Machine-learning estimates, not calculations

Compound  Symmetry  System  Functional  Remark  Result
SiC  -  Ta_Si-V_Si pair carrying total charge +2, 3C  ML-predicted HSE06  -  migration enthalpy 6.18 eV
beta-Ga2O3  C2/m  Ni on the Ga site beside substitutional In on the Ga sublattice  ML-estimated HSE06  -  binding energy of the complex formed via In_Ga(0) + Ni_Ga(0) → In_Ga–Ni_Ga(0) -0.01 eV
silicon  -  interstitial Fe atom next to the Te_Si substitutional defect  estimated HSE06  -  binding energy (positive if they attract) (Te_Si(+1) + Fe_i(0) → Te_Si–Fe_i(+1)) 0.31 eV
zinc-blende InP  -  complex of As at an In site and substitutional Cd on the In sublattice  ML-predicted HSE06  -  stabilization energy of the pair in As_In(0) + Cd_In(-1) → As_In–Cd_In(-1) 0.1 eV
ferroelectric orthorhombic HfO2  -  W in place of one Hf atom paired with a H_i interstitial  ML-HSE06  shallow levels aren't counted  E(0/-1) − E_VBM 4.15 eV
alpha-quartz SiO2  P3221  Lu on Si's site next to interstitial Na  ML-predicted HSE06  shallow levels aren't counted  (+1/0) level measured from the valence band maximum 1.13 eV
C  Fd-3m  extra N atom between lattice sites paired with Se substituting for C at nearest-neighbour distance  ML-estimated HSE06  shallow levels aren't counted  +1/0 level relative to the VBM 3.79 eV
AlN  P63mc  -4 state of vacancy-mediated Sr_Al (V_Al partner), wurtzite  ML-HSE06  -  migration barrier 2.94 eV
monoclinic ZrO2  -  nearest-neighbor pair of substitutional tungsten on the zirconium sublattice and a Ga_Zr substitution  ML-estimated HSE06  -  energy released by the reaction Ga_Zr(-1) + W_Zr(+1) → Ga_Zr–W_Zr(0) 0.42 eV
α-Al2O3  R-3c, #167  complex of an interstitial vanadium atom and Si on the Al site  ML-predicted HSE06  shallow levels aren't counted  trap level E_t − E_v (0/+) 5.84 eV
wurtzite GaN  P63mc  Cd_Ga-N_i complex  ML-predicted HSE06  shallow levels aren't counted  thermodynamic +2/+1 level above the valence band 0.79 eV
zinc-blende GaP  -  complex of a vacancy on the Ga sublattice and a single Ti atom replacing Ga at nearest-neighbour separation  surrogate HSE06  shallow levels aren't counted  ε(+1/0) referenced to the valence band edge 0.12 eV
wurtzite BeO  -  interstitial Pt carrying total charge 0  ML-HSE06  -  migration barrier 0.91 eV
InGaZnO4  P2/m  1NN complex of Ca at a site normally held by Ga with the Zn_Ga substitutional defect, an ordered alloy  estimated HSE06  -  equilibrium binding energy at mid-gap -0.42 eV
tetragonal rutile SnO2  -  empty O lattice site with interstitial Co as its nearest neighbour  surrogate HSE06  -  pair binding energy at total charge +5 -1.73 eV
zinc-blende ZnSe  -  Mg substituting for Zn adjacent to a single Al atom replacing Zn  estimated HSE06  -  complex binding energy for total charge +1 0.07 eV